BaS(100) [Fm-3m] on a TaON(11-1) [P2$_1$/c] substrate
functional: ML-r²SCAN+rVV10 with HSE06 band edges
VBM of BaS relative to TaON: 1.07 eV

Sr$_5$In$_5$Sn in P4/mmm, No. 123
functional: ML-r2SCAN
shear modulus: 19.6 GPa

La2Mo3O12 in Pbcn, (010) surface
functional: ML-r2SCAN
DFT-r2SCAN adsorption energy of atomic chlorine: 0.94 eV

Ga$_{11}$Y$_5$O$_{24}$ in C2, No. 5
functional: ML-r2SCAN
hole effective mass m$_p$*: 9.6 m_0

Al(OH)$_3$ in P2$_1$/c, No. 14
functional: ML-r2SCAN
remark: without LO-TO splitting
highest optical phonon frequency at Γ: 3775 1/cm

Ir(001)/ScN(001)
functional: ML-r²SCAN+rVV10 with HSE06 band edges
Φ$_{Bn}$: 0.06 eV

YB$_2$(11-20) [P6/mmm] contact to MnTe(10-10) [P6$_3$/mmc]
functional: ML-r²SCAN+rVV10 with HSE06 band edges
remark: this method failed a lab check
Φ$_{Bn}$: 0.66 eV

WSSe monolayer (Se side down) in contact with CoSi$_2$(111)
functional: ML-r²SCAN+rVV10 with HSE06 band edges
remark: this method failed a lab check
Φ$_{Bn}$: 1.68 eV

KAg16Be7Si8Te31Br in Cm
functional: ML-HSEsol
predicted energy gap: 1.37 eV

Ba$_2$Au$_3$Cr$_2$ in Cmcm, No. 63
functional: ML-r2SCAN
shear modulus: 19.3 GPa

Zn$_{15}$SnSe$_{15}$ in Pmm2, No. 25
functional: ML-r2SCAN
predicted energy gap: 0.66 eV

Ce$_6$Gd$_6$Pd$_2$Se$_5$S$_5$ in C2/m, No. 12
functional: ML-r2SCAN
predicted energy gap: 0.00 eV

Sn3Cr2Ti(PO4)6 in P1
functional: ML-r²SCAN+U
formation energy from the elements: -2.35 eV per atom

InOBr in Pmmn, No. 59
functional: ML-r²SCAN and r²SCAN+rVV10
high-frequency dielectric constant: 3.83

BiSbO4 in C2/c, Sn on Bi's site
functional: ML-HSE06
remark: further charges may be stable
(-/0) charge transition level above the VBM: 2.34 eV

Cd$_{0.3125}$Mg$_{0.6875}$S$_{0.1875}$Te$_{0.8125}$/Mg$_{0.3125}$Cd$_{0.6875}$Te interface, coherently strained to (110)-oriented CdTe
functional: ML-HSE06 + SOC
remark: this method failed a lab check
CBM of Cd$_{0.6875}$Mg$_{0.3125}$Te relative to Cd$_{0.3125}$Mg$_{0.6875}$S$_{0.1875}$Te$_{0.8125}$: 0.03 eV